Surrogate-model predictions

Calculations on N migration by the vacancy mechanism in SiC [F-43m] (3C, on C's site, paired with a vacancy of C, charge -1) with estimated HSE06 yield a migration barrier of 3.84 eV.
With ML-predicted HSE06, we obtain for a pair made of a chromium interstitial and tungsten replacing hafnium (Cr_i–W_Hf) in polar orthorhombic HfO2 [Pca2_1] a binding energy for (W_Hf–Cr_i) (q = -6) from W_Hf (q = -4) + Cr_i (q = -2) (isolated defects minus complex) of 0.39 eV.